Estimates, from a fitted model

Columns: ML-estimated thermal conductivity [W/(m K)]; ML-estimated melting point [K]; ML-estimated highest phonon frequency [cm⁻¹]; ML-estimated volume per atom [Å³ per atom]; ML-estimated formation enthalpy [eV/atom]
Rb0.1Cs0.9NdTe2 1.14 1539 142 40.8 -1.62
As2S4.9Se0.1 1.89 494 461 24.9 -0.11
Ag3NbS2.04O1.96 0.66 1061 716 19.49 -0.95
BeSb2 12.2 1008 449 24.8 -0.04
PrNa5S4 2.03 1422 270 23.3 -1.57
TeF6 1.91 262 734 15.23 -2.07
Pb0.9Sn0.1S 1.09 1202 115 26.0 -0.50
HClO3 1.63 263 2107 12.85 -0.28